ML-r2SCAN+rVV10 predicts that amorphous Cu65Pb35 oxide (remark: a learned potential made the glass) has an E-modulus of 42.6 GPa. an ML model of a dielectric-dependent hybrid + spin-orbit coupling gives the PbSnO3–BiYO3 heterointerface on Sr0.5Pb0.5HfO3(001) (remark: this method failed a lab check) a conduction band offset E_c(BiYO3) − E_c(PbSnO3) of 1.12 eV. ML-r2SCAN meta-GGA predicts that ferrous sulphate in Cmcm has an ε_inf of 3.15. ML-r2SCAN+rVV10 gives Pm-3m SrTl(100) on Fm-3m CaO(100) (remark: this method failed a lab check) a work of separation of 0.61 J/m². ML-r2SCAN meta-GGA gives Ga2Mn2Se in R-3m an E_f of -0.28 eV/atom. ML-r2SCAN+rVV10 predicts that the Li2TbTe4Y (11-20) surface in P3m1 has a surface energy γ of 0.62 J/m². ML-r2SCAN meta-GGA gives Mn3Ti on amorphous SiO2 (remark: a learned potential made the glass) a W_sep (unrelaxed) of 2.28 J/m². ML-r2SCAN meta-GGA gives an isolated Pt solute atom in zirconium in P6_3/mmc a heat of solution with respect to the pure elemental solute of -1.28 eV. ML-r2SCAN meta-GGA predicts that Cs2K4Mg9Te12 in C2/m has an ε_inf of 4.53. ML-r2SCAN and HSE06 predicts that NdMnAsTe in P4/nmm has a static k value of 18.2. ML-HSE06 hybrid DFT gives Nb2V6Fe3AsO18 in R-3 an ε_inf of 6.50. ML-r2SCAN meta-GGA predicts that gold diantimonide in Pnnm has an estimated band-gap energy of 0.00 eV. ML-r2SCAN meta-GGA predicts that the interface between TiPt3 and GaP(001) has an interfacial energy γ of 0.78 J/m². ML-r2SCAN meta-GGA predicts that NiS7Zn6 in C2 has an electron effective mass of 5.2 m_e. ML-r2SCAN with HSE06 band edges gives Mg on the Cu site in BeCu2Se4Si in I-42m (remark: further charges may be stable) an acceptor ionization energy (−/0) of 1.63 eV. ML-r2SCAN+rVV10 predicts that amorphous 68.4SiO2-31.6Ga2O3 (mol%) (remark: a learned potential made the glass) has a formation energy relative to the pure elements of -2.48 eV/atom. ML-r2SCAN meta-GGA gives the BaIn3Mg3 (001) surface in Pmmn a workfunction of 2.98 eV. ML-GGA-PBEsol predicts that the LiO3W (11-20) surface in R3c has a surface energy γ of 1.35 J/m². ML-HSE06 hybrid DFT predicts that the silver(I) chloride (0001) surface in P6_3/mmc (from the bulk band edges) has an ionization potential (IP) of 7.37 eV. ML-r2SCAN+rVV10 with HSE06 band edges gives MgAg(110) [Pm-3m]/YNbO4(010) [C2/c] (remark: this method failed a lab check) a φ_Bn of 0.42 eV. ML-r2SCAN with HSE06 band edges gives the interface between NiSb and ZnO(000-1) (remark: this method failed a lab check) a φ_Bn of 0.39 eV. ML-r2SCAN meta-GGA predicts that amorphous 57La2O3-29.9In2O3-13.1CaO (mol%) (remark: a learned potential made the glass) has a low-frequency dielectric constant of 21.9. ML-r2SCAN with HSE06 band edges predicts that the interface between Mg2Er and β-Ga2O3(100) (remark: this method failed a lab check; 4f levels left out) has a φ_Bn of 0.00 eV. ML-r2SCAN+rVV10 predicts that amorphous 65HfO2-35SrO (mol%) (remark: a learned potential made the glass) has a formation energy relative to the pure elements of -3.61 eV/atom.